Surrogate-model predictions

We ran estimated r2SCAN+rVV10 on PtSi(101)/AgAuF₄(110) (remark: this method failed a lab check: work of separation) and found that its W_sep is 1.51 J/m^2. When Pmn21 Cu2MgSiSe4(010) on C2/c MgGeO3(11-1) is calculated with estimated r2SCAN+rVV10, the W_sep is 0.69 J/m^2. We ran estimated r2SCAN+rVV10 on Ta₂Ni(110)/TiSb₂(101) and found that its W_sep is 3.46 J/m^2. We ran estimated r2SCAN+rVV10 on ZrIr₃(100)/AuSn(10-10) and found that its W_sep is 3.2 J/m^2. When NbB₂(0001)/CoSn₂(110) is calculated with estimated r2SCAN+rVV10, the W_sep is 3.66 J/m^2. When Nb₂Se₃(10-1)/Ti₃InN(110) is calculated with estimated r2SCAN+rVV10, the W_sep is 2.43 J/m^2. When CuSe₂(010)/WSi₂(001) is calculated with estimated r2SCAN+rVV10, the W_sep is 1.36 J/m^2. When TiS₂(0001)/BeTe(110) is calculated with estimated r2SCAN+rVV10, the W_sep is 0.23 J/m^2. When CuPd(110)/YB₂(10−11) is calculated with estimated r2SCAN+rVV10 (remark: this method has passed no lab check, and failed one on pairs that react), the W_sep is 3.29 J/m^2. We ran estimated r2SCAN+rVV10 on K(110)/YSi(111) (remark: this method has passed no lab check, and failed one on pairs that react) and found that its W_sep is 0.62 J/m^2. We ran estimated r2SCAN+rVV10 on YPt₂(110)/TlI(001) (remark: this method failed a lab check: work of separation) and found that its W_sep is 1.02 J/m^2. When Rh(111)/WB(112) is calculated with estimated r2SCAN+rVV10 (remark: this method has passed no lab check, and failed one on pairs that react), the W_sep is 4.76 J/m^2.